hexagonal LaCo$_{10}$As$_3$P$_2$ [P$\bar{6}$m2, No. 187] | ML-r²SCAN | magnon band width 457 meV
hexagonal HfSb$_2$Tc$_2$ [P6$_3$/mmc, No. 194] | ML-r²SCAN | net magnetic moment μ 0.000 μB per atom